Rough figures, taken from calculations and perturbed at random

approximate HSE06 predicts that fluorine in place of one oxygen atom paired with substitutional nitrogen on the oxygen sublattice in zircon-type ZrSiO4 has a pair binding energy at total charge +2 of -0.26 eV.
approximate HSE06 predicts that F at a site normally held by O immediately neighbouring the N_O substitutional defect in hexagonal La2O3 has a binding energy for E_F pinned at the conduction band's bottom of 0.29 eV.
approximate HSE06 predicts that N on O's site next to interstitial H in crystalline InGaZnO4, with Ga and Zn ordered in rows has a pair binding energy (N_O(-1) + H_i(+1) → N_O–H_i(0)) of 1.3 eV.
approximate HSE06 gives the C_Si-V_Si pair in β-Si3N4 (remark: the host may rearrange around C_Si–v_Si(-1); C_Si–v_Si can rearrange into a lower defect; v_Si can rearrange into a lower defect) an energy lowering upon pairing, C_Si(0) + v_Si(-1) → C_Si–v_Si(-1) of 2.27 eV.
approximate HSE06 gives a complex of a S_N substitution and zinc replacing a gallium atom in wurtzite GaN [P63mc] a neutral-state association energy of 3.97 eV.
approximate HSE06 gives a H_i interstitial beside substitutional Na on the Cd sublattice in zinc-blende CdTe a Fermi-level-dependent binding energy at the conduction band's bottom of 0.12 eV.
approximate HSE06 predicts that the Al_Mg-B_Mg pair in rock-salt MgO (remark: Al_Mg–B_Mg can rearrange into a lower defect) has an association energy for Al_Mg(+1) + B_Mg(+1) → Al_Mg–B_Mg(+2) of -0.18 eV.
approximate HSE06 predicts that one Sc atom in place of a host Hf atom in the first coordination shell of a single S atom replacing O in monoclinic HfO2 (remark: a level of S_O–Sc_Hf may be missing) has a neutral binding energy of 1.58 eV.